This document contains no calculations or measurements, only machine-learned estimates of what each named method would give. Some random noise has been added.

Method: surrogate r2SCAN; property: relaxed separation work (lower of the values for leaving the impurity on the film or on the substrate); structure: Ru(0001) on Ti-ended tetragonal perovskite-type PbTiO3(100) with 1.2e15 F atoms per square centimetre where the two meet (remark: not checked against measurements); value: 0.86 J/m².
The table lists the surrogate r2SCAN relaxed work of adhesion for Au(001) on delafossite-type PtCoO2(01-12) with a sheet density of 1.4e15 P atoms per cm² where the two meet (remark: not checked against measurements) as 1.42 J/m2.
Density functional theory with surrogate r2SCAN+rVV10 puts the relaxed interfacial work of separation for Cu3Au(111) in contact with rutile-type TiO2(110) across an interface containing 0.19 ML of C (remark: this method failed a lab check: a work of adhesion's change between two substrates) at about 1.4 J/m².
Property: relaxed interfacial work of separation; system: Na(110) bonded to Ru-ended caesium chloride-type RuSi(111) with H at an areal density of 4.1 nm^-2 in between (remark: this method has passed no lab check, and failed one on pairs that react); surrogate r2SCAN+rVV10 value: 2.0 J/m².
Density functional theory with surrogate r2SCAN+rVV10 puts the separation energy per unit area (after relaxation, impurity kept on the side that minimizes the energy) for a film of Na(110) on B-ended rhombohedral MoB2-type MoB2(0001) with Mn at a coverage of 0.17 ML at the interface (remark: this method has passed no lab check, and failed one on pairs that react) at 2.11 J/m².
Using surrogate r2SCAN+rVV10, we find that the separation energy per unit area (after relaxation, impurity kept on the side that minimizes the energy) for Au(111) on TaSi2(10-11) (C40 structure) with Zr impurities at 8.1e14 cm⁻² trapped beneath the film (remark: this method has passed no lab check, and failed one on pairs that react) is 3.7 J/m2.
In the surrogate r2SCAN+rVV10 description of a film of Ag(001) on anti-rutile-type Ti2N(101) with a sheet density of 5.9e14 B atoms per cm² at the interface (remark: this method has passed no lab check, and failed one on pairs that react), the work of separation (relaxed separated slabs minus the joined interface, per unit area, with the impurity on its preferred side) is about 2.5 J/m².
In the surrogate r2SCAN+rVV10 description of Pt(001)/delafossite-type PtCoO2(11-20) with O at a dose of 3.5e14 cm^-2 between film and substrate (remark: this method has passed no lab check, and failed one on pairs that react), the interfacial work of separation is 2.5 J/m².
For Ga(010) on SiC(11-20) (4H structure) with 2.8 atoms/nm² of B trapped beneath the film (remark: not checked against measurements), the surrogate r2SCAN relaxed adhesion energy (work per area to split the interface, minimized over which surface keeps the impurity) is 2.2 J/m².
Going by surrogate r2SCAN, the work of separation (relaxed, with the impurity staying on whichever surface gives the lower energy) for CuAu(101) on 4H-type SiC(11-20) with Cl at a coverage of 3/4 ML trapped beneath the film (remark: not checked against measurements) should be 1.18 J/m².
If you need the work of separation after relaxation for the Ag(001)/tugarinovite-type MoO2(100) interface after the addition of 3.7 atoms of N per square nanometre (remark: this method has passed no lab check, and failed one on pairs that react), surrogate r2SCAN+rVV10 gives about 1.0 J/m2.
For the interface between Mo(110) and rutile-type SiO2(100) containing 9.0 N atoms per square nanometre (remark: not checked against measurements), the relaxed separation energy per unit area expected from surrogate r2SCAN is 0.43 J/m².
According to surrogate r2SCAN+rVV10, the relaxed work of adhesion for the Co(0001)/fluorite-type CaF2(111) boundary decorated with a sheet density of 3.9e14 H atoms per cm² (remark: this method failed a lab check: a work of adhesion's change between two substrates) equals 0.45 J/m2.
The surrogate r2SCAN+rVV10 value of the relaxed adhesion energy (work per area to split the interface, minimized over which surface keeps the impurity) for a layer of Sr(001) on a substrate of Ti-ended Mn5Si3-type Ti5Si3(0001) with 1.0e15 atoms/cm² of Cr sandwiched between them (remark: this method has passed no lab check, and failed one on pairs that react) is about 1.9 J/m².
Density functional theory with surrogate r2SCAN+rVV10 puts the impurity-modified work of separation for Cr(110)/rock salt-type VC(001) with 0.67 ML of Cl between film and substrate (remark: this method has passed no lab check, and failed one on pairs that react) at 0.3 J/m².
For the relaxed work of separation of the Ag(111)/C-ended WC(0001) (tungsten carbide structure) interface with 11.7 atoms/nm² of Cl (remark: not checked against measurements), surrogate r2SCAN yields 0.2 J/m².
Entry for the Sn(100)/NbO(110) (niobium monoxide structure) interface after the addition of Ti at an areal density of 12.0 nm^-2 (remark: this method has passed no lab check, and failed one on pairs that react): surrogate r2SCAN+rVV10 work of separation (relaxed, with the impurity staying on whichever surface gives the lower energy) = 2.98 J/m2.
For orthorhombic perovskite-type SrHfO3(001) coated with RuAl(110), with an amount of S equivalent to 0.62 ML at the boundary (remark: not checked against measurements), we find the surrogate r2SCAN relaxed work of separation to be about 0.1 J/m².
